crystal, symmetry, system, theory, remark, result
Ba1 In2 La1 Pd4, "P-6m2, no. 187", -, ML-DFT (r2SCAN), -, elastic shear modulus 24.0 GPa
"Ti₃W/a-HfO₂ interface, interfacial oxygen 2 nm⁻²", -, -, ML-DFT (r2SCAN), a learned potential made the glass, rigid work of separation 3.87 J m⁻²
KTaO3/PbZr0.75Hf0.25O3 on KTaO3(001), -, -, an ML model of a dielectric-dependent hybrid + SOC, this method failed a lab check, VBO (KTaO₃ relative to PbZr₀.₇₅Hf₀.₂₅O₃) -0.93 eV
Eu1 Hg1 Sb1, "Pnma, no. 62", (013) slab, ML-r²SCAN+rVV10, -, workfunction 3.73 eV